Neither calculated nor measured, every value below is a machine-learned model's estimate of what the named method would find. Some random noise has been added.

Within the ML-HSE06 approximation, the E_b (> 0 is attractive) for neutral pair from neutral constituents for the Br-Ti pair (Br_O–Ti_i) in rutile TiO2 takes the value about -1.1 eV.
When a single N interstitial held at a cluster of three Mg substituted next to a vacancy in germanium is treated with ML-HSE06, the trapping energy (energy released when the neutral cluster binds one more neutral interstitial) is 4.6 eV.
The ML-r²SCAN result for the segregation energy (final minus initial energy as the dopant leaves the semiconductor interior for the best interface site) of a single Cl interstitial at the interface of Si(110) with an overlayer of Ga (remark: an idealized interface) is -2.1 eV.
We report the ML-HSE06 association energy for neutral defects (energy released on pairing) for Be on Si's site next to Re on Si's site in diamond cubic Si (Fd-3m) as 1.0 eV.
For the W(110)/WSi2(110) interface with Mg at a coverage of 0.85 ML (remark: this method has passed no lab check, and failed one on pairs that react), the relaxed work of adhesion at the ML-r2SCAN+rVV10 level of theory is about 3.1 J m⁻².
ML-HSE06 puts the binding energy (positive if they attract) (between neutral defects) for Ti on In's site next to interstitial Co in bixbyite In2O3 (Ia-3) at 0.40 eV.
Within ML-r2SCAN+rVV10, the relaxed work of separation (impurity left on the energetically preferred surface) for IrO2(110) covered first with Cl at 0.62 monolayer coverage and then with Pd(001) (remark: this method has passed no lab check, and failed one on pairs that react) comes to 1.1 J m⁻².
Property: separation energy per unit area (after relaxation, impurity kept on the side that minimizes the energy); system: Pt(001) on GaPO4(01-12) with 6.7e14 atoms/cm² of O between them (remark: not checked against measurements); ML-r²SCAN value: 0.11 J m⁻².
With ML-r2SCAN+rVV10, the relaxed work of separation (impurity left on the energetically preferred surface) for the Sn(100)/NbO(110) interface after the addition of 4.7e14 Zr atoms per square centimetre (remark: this method has passed no lab check, and failed one on pairs that react) is about 3.2 J m⁻².
Property: segregation energy (minimum dopant energy over interface sites minus its energy within the semiconductor); system: a single Ni interstitial where LaSi2 meets Ge(001) (remark: an idealized interface); ML-r²SCAN value: -2.14 eV.
The ML-r²SCAN bulk-to-interface transfer energy (dopant energy at the best interface site minus that in the semiconductor) for WSi2 (MoSi2 type) on SiGe(001) with substitutional Al on the Si site at the interface (remark: an idealized interface) is about -1.0 eV.
